Crystal, Space group, Case, Method, Formation energy [eV]
MnPt4Ge2, P42/mnm, "neutral Mn vacancy, Mn-rich", ML-DFT-r2SCAN, 1.4
V2WGe6, C222, "neutral Ge vacancy, Ge-rich", ML-DFT-r2SCAN, 0.8
AlBiNiO6Pd, I4/mmm, "neutral O vacancy (V_O), O-rich growth conditions", ML-r2SCAN+U, 1.8
Ba4F24HP3, P-1, "neutral F vacancy (V_F), F-rich growth conditions", ML-DFT-r2SCAN, 4.3
LaY3O6 (lanthanum yttrium oxide), Ia-3, "neutral Y vacancy (V_Y), Y-rich growth conditions", ML-DFT-r2SCAN, 13.7
Sm2ZnO4 (samarium zinc oxide), I4/mmm, "neutral Sm vacancy (V_Sm), Sm-rich growth conditions", ML-DFT-r2SCAN, 11.3
CsHf2N3, I4/mmm, "neutral N vacancy, N-rich", ML-DFT-r2SCAN, 4.0
O4Pt3S2, C2/m, "neutral Pt vacancy (V_Pt), Pt-rich growth conditions", ML-DFT-r2SCAN, 1.6
ScHf2Zr intermetallic, R3m, "neutral Zr vacancy (V_Zr), Zr-rich growth conditions", ML-DFT-r2SCAN, 2.4
Li3Mn3Te8 (lithium manganese telluride), C2/c, "neutral Te vacancy (V_Te), Te-rich growth conditions", ML-DFT-r2SCAN, 0.6
CuGdPo2, R-3m, "neutral Gd vacancy, Gd-rich", ML-r2SCAN+rVV10, 4.2
Cu2Se3 (copper selenide), P-3m1, "neutral Se vacancy (V_Se), Se-rich growth conditions", ML-r2SCAN+rVV10, 0.6
Hf2Al3 intermetallic, Fdd2, "neutral Al vacancy (V_Al), Al-rich growth conditions", ML-DFT-r2SCAN, 2.5
KRh2VO6 (potassium rhodium vanadium oxide), Cmc21, "neutral O vacancy (Vac_O), O-rich growth conditions", ML-DFT-r2SCAN, 3.2
tantalum(IV) selenide (TaSe2), R3m, "neutral Ta vacancy (V_Ta), Ta-rich growth conditions", ML-r2SCAN+rVV10, 4.7
trirutile cobalt(II) antimonate, -, "neutral O vacancy (V_O), O-rich growth conditions", ML-r2SCAN+U, 3.8
strontium manganese trioxide (SrMnO3), C2/c, "neutral O vacancy (V_O), O-rich growth conditions", ML-r2SCAN+U, 2.7
Ca2RuPtO6 (calcium ruthenium platinum oxide), C2/m, "neutral Ca vacancy (V_Ca), Ca-rich growth conditions", ML-DFT-r2SCAN, 7.1
Zr23S32, P1, "neutral Zr vacancy, Zr-rich", ML-DFT-r2SCAN, 0.5
InTi4N5 (indium titanium nitride), P-3m1, "neutral N vacancy (V_N), N-rich growth conditions", ML-DFT-r2SCAN, 2.1
Zr5In2 intermetallic, Ibam, "neutral Zr vacancy (V_Zr), Zr-rich growth conditions", ML-DFT-r2SCAN, 1.6
KHf2N3 (potassium hafnium nitride), I4/mmm, "neutral N vacancy (V_N), N-rich growth conditions", ML-DFT-r2SCAN, 4.1
PdRhTe9Ti3, P-6m2, "neutral Te vacancy (V_Te), Te-rich growth conditions", ML-DFT-r2SCAN, 1.2
C9H11Cl3N2O5, P-1, "neutral O vacancy (V_O), O-rich growth conditions", ML-r2SCAN+rVV10, 2.0
platinum dinitrate (Pt(NO3)2), P21/c, "neutral O vacancy (V_O), O-rich growth conditions", ML-DFT-r2SCAN, 1.6
HfNb3Pd2 intermetallic, I4mm, "neutral Hf vacancy (V_Hf), Hf-rich growth conditions", ML-DFT-r2SCAN, 3.5
Ba2MgSe3, Pnma, "neutral Se vacancy, Se-rich", ML-r2SCAN+rVV10, 4.4
VFe4Ga3, Im-3m, "neutral V vacancy, V-rich", ML-DFT-r2SCAN, 1.5
Fe3B4 (iron boride), Immm, "neutral Fe vacancy (V_Fe), Fe-rich growth conditions", ML-DFT-r2SCAN, 1.4
WNi14Al intermetallic, P4/mmm, "neutral W vacancy (V_W), W-rich growth conditions", ML-DFT-r2SCAN, 1.7
Ti3Be10Sn2O20 (titanium beryllium tin oxide), Pca21, "neutral O vacancy (V_O), O-rich growth conditions", ML-DFT-r2SCAN, 4.5
Ta3Mo3HC3, P-62m, "neutral C vacancy (V_C), C-rich growth conditions", ML-DFT-r2SCAN, 1.4